Machine-learning estimates, not calculations

crystal	space group	case	functional	result
Si2N2O	Cmc21	migration of interstitial yttrium, orthorhombic, charge +1	surrogate r2SCAN	migration energy 1.02 eV
SiO2	P3221	+3 state of N_i, α-quartz	surrogate HSE06	hopping barrier for long-range diffusion 1.38 eV
NiSi2	-	Zn on Si moving with a neighbouring V_Si, fluorite-type	estimated r2SCAN	migration barrier 1.75 eV
BeO	P63mc	+1 state of Fe on interstitial sites, wurtzite	ML-predicted r2SCAN	diffusion barrier 0.96 eV
InGaAs2	-	Se_i(-2), ordered zinc-blende	surrogate r2SCAN	migration barrier 0.85 eV
GaN	P63mc	Cd substituting Ga and migrating via a Ga vacancy in charge state -4, wurtzite	estimated HSE06	rate-limiting migration barrier 2.28 eV
Al2O3	C2/m	Cu on Al moving with a neighbouring V_Al carrying total charge -5, θ-phase	surrogate HSE06	long-range migration barrier 2.19 eV
Ga2O3	C2/m	Br_O–V_O pair in charge state +3, β-phase	ML-predicted r2SCAN	migration barrier 2.07 eV
bixbyite In2O3	-	Pt in interstitial configuration, q = +4	estimated r2SCAN	migration enthalpy 1.79 eV
Y2O3	Ia-3	interstitial N with charge +1, bixbyite	ML-estimated HSE06	rate-limiting migration barrier 2.06 eV
GaSb	F-43m	Ga-site Si with an adjacent Ga vacancy in the 0 charge state, zinc-blende	estimated HSE06	migration enthalpy 1.74 eV
zinc-blende BAs	-	Cd_B + V_B complex with charge +2	ML-estimated r2SCAN	migration enthalpy 3.23 eV
NiSi	Pnma	Sc migration by the vacancy mechanism, orthorhombic, on Ni's site, paired with a vacancy of Ni	ML-estimated r2SCAN	energy barrier for diffusion (excluding formation) 2.38 eV
CoSi2	-	Cr_Si with a neighbouring V_Si, fluorite-type	ML-predicted r2SCAN	activation energy for migration 1.98 eV
fcc Ni	-	Pt on Ni moving with a neighbouring V_Ni	ML-estimated r2SCAN	migration barrier 1.42 eV
ZnSe	F-43m	+3 state of the interstitial Mo atom, zinc-blende	ML-predicted HSE06	migration barrier 1.41 eV
HfO2	P21/c	interstitial P atom in the +1 charge state, monoclinic	ML-predicted r2SCAN	diffusion barrier 2.33 eV
ZrSiO4	I41/amd	substitutional As on the O sublattice diffusing with a O vacancy, q = +1, zircon-type	surrogate r2SCAN	energy barrier for diffusion (excluding formation) 2.65 eV
SnO	P4/nmm	diffusing Ba interstitials in the +2 charge state, tetragonal	ML-r2SCAN	hopping barrier for long-range diffusion 0.76 eV
C	Fd-3m	Sc migration by the vacancy mechanism, diamond-cubic, on C's site, paired with a vacancy of C, charge -1	ML-HSE06	activation energy for migration 9.04 eV
GaAs	-	Cr on interstitial sites with charge +2, zinc-blende	ML-r2SCAN	migration energy 0.87 eV
GeO2	P3121	vacancy-mediated C_O (V_O partner) with charge -2, α-quartz	surrogate HSE06	rate-limiting migration barrier 3.58 eV
TiSi2	-	Ag on the Si site paired with a Si vacancy, C54	ML-predicted r2SCAN	migration barrier 1.43 eV
SiC	P63mc	Zr(Si) diffusing via V(Si) in the +1 charge state, 4H	ML-r2SCAN	migration barrier 5.46 eV